Machine-learning estimates, not calculations

ML-predicted HSE06 gives the +2 state of interstitial Co atoms in TiO2 (anatase) a long-range migration barrier of 0.76 eV.
estimated HSE06 gives the V_O-Ni_i pair in monoclinic HfO2 in P21/c (remark: shallow levels aren't counted) a charge transition level (+2/+1) below the conduction band minimum of 1.91 eV.